Machine-learning estimates, not calculations

At the ML-estimated r2SCAN+rVV10 level, LaNi₂ (110) grown on Ta₆S (001) shows a work per unit area to separate the interface into two free surfaces of 3.87 J/m2.

At the ML-estimated r2SCAN+rVV10 level, zinc-blende BN (110) grown on trigonal GeO₂ (101̄1) shows a work per unit area to separate the interface into two free surfaces of 1.58 J/m2.

At the ML-estimated r2SCAN+rVV10 level, Y₄C₅ (010) grown on TaB₂ (101̄2) shows a work per unit area to separate the interface into two free surfaces of 4.12 J/m2.

At the ML-estimated r2SCAN+rVV10 level, hexagonal Co (0001) grown on KPrS₂ (101̄4) (remark: this method failed a lab check: work of separation) shows a work per unit area to separate the interface into two free surfaces of 1.19 J/m2.